Machine-learning estimates, not calculations

Compound & Functional & Remark & Result \\
\hline
ThP (100) [Fm-3m]/MgI2 (0001) [P-3m1] & surrogate r²SCAN+rVV10 & this method failed a lab check: work of separation & interface separation energy 0.3 J m⁻² \\
TlInSe2 (100) [I4/mcm]/TlErS2 (0001) [R-3m] & surrogate r²SCAN+rVV10 & - & interface separation energy 0.2 J m⁻² \\
ScB12 (110) [Fm-3m]/Na (111) [Im-3m] & surrogate r²SCAN+rVV10 & - & interface separation energy 1.7 J m⁻² \\
Pnna SnWO4(010) on Pnma TaVO5(100) & surrogate r²SCAN+rVV10 & - & interface separation energy 0.3 J m⁻² \\
Co2Si (001) [Pnma]/Ag (111) [Fm-3m] & surrogate r²SCAN+rVV10 & - & interface separation energy 2.6 J m⁻² \\
RbAlF4 (100) [P4/mbm]/BaTe2 (101) [I4/mcm] & surrogate r²SCAN+rVV10 & - & interface separation energy 0.4 J m⁻² \\
Ir3Ge7 (110) [Im-3m]/Au (111) [Fm-3m] & surrogate r²SCAN+rVV10 & - & interface separation energy 2.1 J m⁻² \\
CoSi (111) [P213]/Na3Sb (0001) [P63/mmc] & surrogate r²SCAN+rVV10 & this method failed a lab check: work of separation & interface separation energy 1.2 J m⁻² \\
Zn (0001) [P63/mmc]/Mo3Si (110) [Pm-3n] & surrogate r²SCAN+rVV10 & - & interface separation energy 4 J m⁻² \\
Mn2Au (110) [I4/mmm]/TiO2 (100) [P42/mnm] & surrogate r²SCAN+rVV10 & this method failed a lab check: work of separation & interface separation energy 1.4 J m⁻² \\
Hf (0001)/C49-type HfSi2 (101) interface & surrogate r²SCAN+rVV10 & this method has passed no lab check, and failed one on pairs that react & work of interfacial separation per unit area 3.8 J m⁻² \\
Ar (100) [Fm-3m]/RbLaO2 (10-14) [R-3m] & surrogate r²SCAN+rVV10 & - & interface separation energy 0.1 J m⁻² \\
FePt (001) [P4/mmm]/LaPd3 (110) [Pm-3m] & surrogate r²SCAN+rVV10 & - & interface separation energy 3.4 J m⁻² \\
Pmmn Cu3Sn(001) on P-6m2 TaN(10-11) & surrogate r²SCAN+rVV10 & - & interface separation energy 3.1 J m⁻² \\
Al2O3 (100) [C2/m]/ThO2 (110) [Fm-3m] & surrogate r²SCAN+rVV10 & - & interface separation energy 1.2 J m⁻² \\
CuAu3 (110) [Pm-3m]/Rh2P (110) [Fm-3m] & surrogate r²SCAN+rVV10 & - & interface separation energy 3.2 J m⁻² \\